| formula | theory | remark | work of separation [J/m²] |
|---|---|---|---|
| hexagonal YSi₂(101̄1)/tetragonal CuInSe₂(101) | ML-r²SCAN+rVV10 | this method failed a lab check | 0.87 |
| tetragonal PbClF(001)/monoclinic Gd₃BiO₃(201̄) | ML-r²SCAN+rVV10 | this method failed a lab check | 0.75 |
| tetragonal CoSn₂(110)/tetragonal ZnP₂(001) | ML-r²SCAN+rVV10 | this method failed a lab check | 0.99 |
| Fm-3m ThSe(100) on Fd-3m Si(100) | ML-r²SCAN+rVV10 | this method failed a lab check | 1.80 |
| hexagonal TaSi₂(101̄1)/orthorhombic SrCO₃(100) | ML-r²SCAN+rVV10 | this method failed a lab check | 0.75 |
| orthorhombic Mo₂C(101)/trigonal Se(101̄0) | ML-r²SCAN+rVV10 | this method failed a lab check | 3.56 |
| hexagonal Hf(0001)/hexagonal Nb₄AlC₃(0001) | ML-r²SCAN+rVV10 | this method failed a lab check | 4.56 |
| R-3m SrZrN2(10-14) on P63mc InN(11-20) | ML-r²SCAN+rVV10 | this method failed a lab check | 1.56 |
| cubic ZrW₂(100)/tetragonal CdZnTe₂(001) [zincblende (100)] | ML-r²SCAN+rVV10 | this method failed a lab check | 2.57 |
| orthorhombic CuSe₂(010)/cubic FeSi(110) | ML-r²SCAN+rVV10 | this method failed a lab check | 2.00 |
| hexagonal MnBi(101̄0)/cubic Nb(100) | ML-r²SCAN+rVV10 | this method failed a lab check | 2.45 |
| tetragonal CuAu(101)/tetragonal Bi₂O₂Te(101) | ML-r²SCAN+rVV10 | this method failed a lab check | 0.96 |
| cubic NbRuSb(100)/hexagonal BN(0001), coincidence cell 2 | ML-r²SCAN+rVV10 | this method failed a lab check | 0.49 |
| Fm-3m Pd(100) on R-3m NaInS2(10-14) | ML-r²SCAN+rVV10 | this method failed a lab check | 1.73 |
| cubic TmTl(100)/tetragonal Ni₃P(100) | ML-r²SCAN+rVV10 | this method failed a lab check | 3.93 |
| hexagonal MgB₂(0001)/orthorhombic FeAl₃Si₂(110) | ML-r²SCAN+rVV10 | this method failed a lab check | 4.07 |
| orthorhombic Ru₄Si₃(001)/cubic Rh(111) | ML-r²SCAN+rVV10 | this method failed a lab check | 4.64 |
| F-43m AlSb(110) on P-1 HfZrO4(101) [baddeleyite (-101)] | ML-r²SCAN+rVV10 | this method failed a lab check | 0.97 |
| cubic SrF₂(111)/tetragonal Cu₂WS₄(001) | ML-r²SCAN+rVV10 | this method failed a lab check | 0.26 |
| hexagonal PbI₂(0001) [4H polytype]/hexagonal CaAgAs(101̄0) | ML-r²SCAN+rVV10 | this method failed a lab check | 0.46 |
| cubic HfC(100)/cubic BaSnO₃(110) | ML-r²SCAN+rVV10 | this method failed a lab check | 1.52 |
| cubic Ir(111)/tetragonal CoSn₂(101), coincidence cell 4 | ML-r²SCAN+rVV10 | this method failed a lab check | 3.07 |
| monoclinic ZnV₂O₆(101̄)/orthorhombic HfGeTe₄(010) | ML-r²SCAN+rVV10 | this method failed a lab check | 0.20 |
| cubic NaCl(100)/orthorhombic V₂B₃(010) | ML-r²SCAN+rVV10 | this method failed a lab check | 0.86 |